Machine-learning estimates, not calculations

Task: estimate the surrogate r2SCAN+rVV10 result for ScAlO$_{3}$ (100)/Nb$_{2}$Se$_{9}$ (010).
Answer: work of separation W$_{sep}$ 0.64 J m⁻²

Q: What does surrogate r2SCAN+rVV10 give for Mo (110)/Ge$_{2}$ON$_{2}$ (100) (remark: this method failed a lab check: work of separation)?
A: The work of separation W$_{sep}$ is 3.38 J m⁻².

Q: What does surrogate r2SCAN+rVV10 give for ThOSe (001)/NdOCl (001)?
A: The work of separation W$_{sep}$ is 0.76 J m⁻².

Q: What does surrogate r2SCAN+rVV10 give for LaMg (110)/Co$_{2}$FeSi (110)?
A: The work of separation W$_{sep}$ is 3 J m⁻².

Task: estimate the surrogate r2SCAN+rVV10 result for YB$_{2}$ (10-11)/VIr$_{3}$ (110).
Answer: work of separation W$_{sep}$ 4.21 J m⁻²

Q: What does surrogate r2SCAN+rVV10 give for BaAg$_{5}$ (10-10)/VTc (111)?
A: The work of separation W$_{sep}$ is 2.63 J m⁻².

Task: estimate the surrogate r2SCAN+rVV10 result for YPd$_{3}$ (110)/InP (110) (remark: this method failed a lab check: work of separation).
Answer: work of separation W$_{sep}$ 2.47 J m⁻²

Q: What does surrogate r2SCAN+rVV10 give for a film of Na (110) on O-terminated PtCoO$_{2}$ (01−11) (remark: this method has passed no lab check, and failed one on pairs that react)?
A: The work of separation W$_{sep}$ is 1.83 J m⁻².

Q: What does surrogate r2SCAN+rVV10 give for a film of Pd (001) on Ti-terminated Ti$_{2}$AlN (0001) (remark: this method has passed no lab check, and failed one on pairs that react)?
A: The work of separation W$_{sep}$ is 5.7 J m⁻².

Task: estimate the surrogate r2SCAN+rVV10 result for Fm-3m ThN(100) on I4/mcm Ba3SiO5(001) (remark: this method failed a lab check: work of separation).
Answer: work of separation W$_{sep}$ 1.11 J m⁻²

Task: estimate the surrogate r2SCAN+rVV10 result for FePt (001)/YCuS$_{2}$ (100) (remark: this method failed a lab check: work of separation).
Answer: work of separation W$_{sep}$ 1.99 J m⁻²

Q: What does surrogate r2SCAN+rVV10 give for a film of K (110) on MoB$_{2}$ (01−12) (remark: this method has passed no lab check, and failed one on pairs that react)?
A: The work of separation W$_{sep}$ is 1.34 J m⁻².